Machine-learning estimates, not calculations

ML-estimated r²SCAN+rVV10 run on copper(111) on manganese(II) oxide (100) (remark: this method failed a lab check: work of separation) finished: work of separation = 1.31 J m⁻²
ML-estimated r²SCAN+rVV10 run on tantalum iridium telluride (001) on arsenic trisulfide (010) (remark: this method failed a lab check: work of separation) finished: work of separation = 0.25 J m⁻²
ML-estimated r²SCAN+rVV10 run on tantalum nitride (11-20) [P-6m2] on magnesium sulfide (100) (remark: this method failed a lab check: work of separation) finished: work of separation = 1.38 J m⁻²
ML-estimated r²SCAN+rVV10 run on interface between magnesium(0001) and Zr-terminated strontium zirconate (010) (remark: this method failed a lab check: a work of adhesion's change between two substrates) finished: work of separation = 0.86 J m⁻²
ML-estimated r²SCAN+rVV10 run on nickel(100) on cobalt monogermanide (110) finished: work of separation = 3.75 J m⁻²
ML-estimated r²SCAN+rVV10 run on iron platinum (001) on lead fluorobromide (001) (remark: this method failed a lab check: work of separation) finished: work of separation = 0.8 J m⁻²
ML-estimated r²SCAN+rVV10 run on BaMg2Bi2(0001) on beryllium sulfide (110) finished: work of separation = 0.35 J m⁻²
ML-estimated r²SCAN+rVV10 run on I4/mmm HfH2(101) on P6222 NbSi2(10-10) finished: work of separation = 2.58 J m⁻²
ML-estimated r²SCAN+rVV10 run on wurtzite copper(I) iodide (10-10) on indium nitride (0001)A finished: work of separation = 0.95 J m⁻²
ML-estimated r²SCAN+rVV10 run on zirconium tritelluride (001) on SrZnF4(001) (remark: this method failed a lab check: work of separation) finished: work of separation = 0.3 J m⁻²
ML-estimated r²SCAN+rVV10 run on P-3m1 Sc2C(10-10) on I41/amd GdVO4(100) (remark: this method failed a lab check: work of separation) finished: work of separation = 2.04 J m⁻²
ML-estimated r²SCAN+rVV10 run on monoclinic molybdenum dioxide (010) on ZrIr3(100) finished: work of separation = 2.69 J m⁻²